None of the values below was calculated or measured; each is a machine-learned estimate of what the named method would yield. Some random noise has been added.

Density functional theory with estimated r2SCAN puts the interface segregation energy for substitutional Al where YZn meets Si(110) (remark: an idealized interface) at -1.8 eV.
For As substituting for Ge at the Au (fcc)/Ge(111) interface (remark: an idealized interface), the estimated r2SCAN segregation energy (energy change on moving the dopant from inside the semiconductor to its most stable interface site) is -0.6 eV.
Next is one B atom in place of a host Si atom at the boundary between SiGe3(001) and a film of amorphous Al0.7Ca0.3O1.35 (remark: an idealized interface; a learned potential made the glass), where estimated r2SCAN puts the interface segregation energy at about -0.8 eV.
System: the Hf/Si(110) heterointerface hosting an interstitial Al atom (remark: an idealized interface); functional: estimated r2SCAN; dopant segregation energy (positive if the dopant prefers the semiconductor interior to every interface site): -2.68 eV.
This section concerns Te substituting for Si at an interface site in the amorphous HfTiO4/Si(001) stack (remark: an idealized interface; a learned potential made the glass), whose segregation energy per atom (most stable interface position minus a position inside the semiconductor) in estimated r2SCAN is -1.2 eV.
The entry for the TaGe2/Si(110) heterointerface hosting the Pd_i defect (remark: an idealized interface) records the estimated r2SCAN segregation energy (negative when the best interface site is more stable than a site inside the semiconductor) as -1.9 eV.
